Co3NiB4 (space group Pm), (10-2) surface | ML-r²SCAN | E_surf: 2.28 J/m²